Surrogate-model predictions

- film of LaSe (100) [Fm3̄m] on SnO₂ (101) [P4₂/mnm]: ML-predicted r2SCAN+rVV10 (remark: this method failed a lab check: work of separation) work of separation 3.13 J/m^2
- R-3m PtCoO2(01-12) on Cmcm NbB(111): ML-predicted r2SCAN+rVV10 work of separation 3.26 J/m^2
- film of Sb₂Te (0001) [P3̄m1] on BN (100) [F4̄3m]: ML-predicted r2SCAN+rVV10 (remark: this method failed a lab check: work of separation) work of separation 0.59 J/m^2
- Li(110) on BaO(110) (rock salt structure): ML-predicted r2SCAN+rVV10 (remark: this method failed a lab check: a work of adhesion's change between two substrates) work of separation 1.22 J/m^2
- film of Ti₈C₅ (0001) [R3̄m] on LiO (0001) [P6₃/mmc]: ML-predicted r2SCAN+rVV10 (remark: this method failed a lab check: work of separation) work of separation 10.87 J/m^2
- film of Ni₃C (101̄4) [R3̄c] on NdTe (100) [Fm3̄m]: ML-predicted r2SCAN+rVV10 work of separation 2.52 J/m^2
- I4/mmm In(110) on P-3m1 CaI2(0001): ML-predicted r2SCAN+rVV10 (remark: this method failed a lab check: work of separation) work of separation 0.23 J/m^2
- film of RuS₂ (100) [Pa3̄] on InGaP₂ (001) [P4̄m2] [zincblende (100)]: ML-predicted r2SCAN+rVV10 work of separation 1.48 J/m^2
- film of LaRh (010) [Cmcm] on LaAsTe (001) [Pnma]: ML-predicted r2SCAN+rVV10 (remark: this method failed a lab check: work of separation) work of separation 1.3 J/m^2
- film of LaCuO₃ (011̄2) [R3̄c] on Ni (110) [Fm3̄m]: ML-predicted r2SCAN+rVV10 work of separation 3.55 J/m^2
- P4/mbm Hf3Ge2(110) on Cc Cu2GeS3(010): ML-predicted r2SCAN+rVV10 (remark: this method failed a lab check: work of separation) work of separation 3.03 J/m^2
- Pm-3m NbIr3(100) on I4/m Ba2CaWO6(001): ML-predicted r2SCAN+rVV10 (remark: this method failed a lab check: work of separation) work of separation 2 J/m^2
- Pm-3m ScRh3(100) on P-3m1 Er2O2Se(0001): ML-predicted r2SCAN+rVV10 (remark: this method failed a lab check: work of separation) work of separation 1.98 J/m^2
- film of Ti₃Al (0001) [P6₃/mmc] on ThRh₃ (111) [Pm3̄m]: ML-predicted r2SCAN+rVV10 work of separation 4.75 J/m^2
- Im-3m Fe(110) on P4/mmm TiAlN2(110) [rock salt (100)]: ML-predicted r2SCAN+rVV10 work of separation 2.45 J/m^2
- film of ZrB₁₂ (110) [Fm3̄m] on ZrO₂ (110) [Pca2₁]: ML-predicted r2SCAN+rVV10 (remark: this method failed a lab check: work of separation) work of separation 2.87 J/m^2
- film of CuGaSe₂ (101) [I4̄2d] on Ag₂GeS₃ (010) [Cmc2₁]: ML-predicted r2SCAN+rVV10 work of separation 0.59 J/m^2
- film of NbAs (101) [I4₁md] on BaS₃ (100) [P4̄2₁m]: ML-predicted r2SCAN+rVV10 (remark: this method failed a lab check: work of separation) work of separation 2.27 J/m^2
- Cmcm Fe3Al2Si4(010) on Fm-3m Al(110): ML-predicted r2SCAN+rVV10 work of separation 2.59 J/m^2
- P-6m2 WN(0001) on P4/mmm TaRu(110): ML-predicted r2SCAN+rVV10 work of separation 6.07 J/m^2
- film of Ti₂GaN (0001) [P6₃/mmc] on LaYO₃ (110) [Pnma]: ML-predicted r2SCAN+rVV10 (remark: this method failed a lab check: work of separation) work of separation 2.47 J/m^2
- P63/mmc Ti2GaN(0001) on F-43m AlSb(111)B: ML-predicted r2SCAN+rVV10 (remark: this method failed a lab check: work of separation) work of separation 3.38 J/m^2
- film of ZnAl₂O₄ (110) [Fd3̄m] on LaTaO₄ (100) [P2₁/c]: ML-predicted r2SCAN+rVV10 work of separation 1.57 J/m^2
- film of NaBr (100) [Fm3̄m] on LaSeF (101̄0) [P6₃/mmc]: ML-predicted r2SCAN+rVV10 work of separation 0.53 J/m^2
- Cr(110) on V-ended V2AlC(0001) (211 MAX structure): ML-predicted r2SCAN+rVV10 (remark: this method has passed no lab check, and failed one on pairs that react) work of separation 5.16 J/m^2
- film of LaPt₂ (110) [Fd3̄m] on Pd₅B₂ (100) [C2/c]: ML-predicted r2SCAN+rVV10 work of separation 2.67 J/m^2
- spinel-type MgAl₂O₄ (001) covered by Ag (001): ML-predicted r2SCAN+rVV10 (remark: this method failed a lab check: a work of adhesion's change between two substrates) work of separation 0.72 J/m^2
- film of ZrC (100) [Fm3̄m] on CaMg₂Sb₂ (0001) [P3̄m1]: ML-predicted r2SCAN+rVV10 (remark: this method failed a lab check: work of separation) work of separation 0.96 J/m^2
- film of ScAl₃ (100) [Pm3̄m] on C (0001) [P6₃/mmc]: ML-predicted r2SCAN+rVV10 work of separation 0.41 J/m^2
- C2/m NbAs2(20-1) on I-42d MgSiAs2(110): ML-predicted r2SCAN+rVV10 (remark: this method failed a lab check: work of separation) work of separation 1.26 J/m^2
- film of Cu₃Sn (021) [Pmmn] on SrPd₅ (101̄0) [P6/mmm]: ML-predicted r2SCAN+rVV10 work of separation 3.11 J/m^2
- film of SiGe (110) [F4̄3m] on TlInS₂ (0001) [P6₃/mmc]: ML-predicted r2SCAN+rVV10 work of separation 0.69 J/m^2